Surrogate-model predictions

According to ML-predicted r2SCAN+rVV10, Im-3m Mo(111) on Fm-3m Al(111) has a work of separation W_sep of 4 J/m².

At the ML-predicted r2SCAN+rVV10 level, the cubic YMg(110)/rutile cobalt(II) fluoride (100) interface (remark: this method failed a lab check: work of separation) shows a work of separation W_sep of 2.8 J/m².

According to ML-predicted r2SCAN+rVV10, the L12 trinickel silicide (111)/cubic barium magnesium tungstate (100) interface (remark: this method failed a lab check: work of separation) has a work of separation W_sep of 1.3 J/m².

At the ML-predicted r2SCAN+rVV10 level, the tetragonal lead titanate (100)/half-Heusler niobium iron antimonide (110) interface shows a work of separation W_sep of 1.7 J/m².

According to ML-predicted r2SCAN+rVV10, the tetragonal niobium arsenide (101)/rhombohedral bismuth(0001) interface has a work of separation W_sep of 0.8 J/m².

At the ML-predicted r2SCAN+rVV10 level, P42/nmc Nb4O5(100) on Cmcm Y3Ge4(001) shows a work of separation W_sep of 2.6 J/m².

At the ML-predicted r2SCAN+rVV10 level, the trigonal magnesium iodide (0001)/orthorhombic Cd2GeAs4(100) interface shows a work of separation W_sep of 0.2 J/m².

According to ML-predicted r2SCAN+rVV10, zirconium(0001) in contact with dinickel silicide (100) (remark: this method has passed no lab check, and failed one on pairs that react) has a work of separation W_sep of 4.2 J/m².

At the ML-predicted r2SCAN+rVV10 level, the α-Ta(110)/orthorhombic Zr3AlN(001) interface shows a work of separation W_sep of 3.7 J/m².

At the ML-predicted r2SCAN+rVV10 level, the tetragonal InGaSb2(112) [zincblende (110)]/tetragonal magnesium fluoride (100) interface shows a work of separation W_sep of 0.3 J/m².

According to ML-predicted r2SCAN+rVV10, P63/mmc Ru(10-11) on P-3m1 SiTe2(01-11) has a work of separation W_sep of 3.3 J/m².

According to ML-predicted r2SCAN+rVV10, the hexagonal tantalum diboride (10-11)/bcc chromium(110) interface has a work of separation W_sep of 4.7 J/m².

According to ML-predicted r2SCAN+rVV10, the cubic tantalum carbide (100)/hexagonal technetium(10-11) interface has a work of separation W_sep of 3.9 J/m².

At the ML-predicted r2SCAN+rVV10 level, the hexagonal NdGa2(0001)/antifluorite sodium telluride (111) interface (remark: this method failed a lab check: work of separation) shows a work of separation W_sep of 0.7 J/m².

According to ML-predicted r2SCAN+rVV10, the α-Al(110)/cubic sodium chloride (100) interface (remark: this method failed a lab check: work of separation) has a work of separation W_sep of 0.3 J/m².

According to ML-predicted r2SCAN+rVV10, the cubic Mo3Ge(110)/tetragonal Nb5Se4(100) interface has a work of separation W_sep of 2.6 J/m².